single-layer GaS on a Pd(111) electrode / ML-r2SCAN+rVV10 with HSE06 band edges (remark: this method failed a lab check) / n-type Schottky barrier: 1.16 eV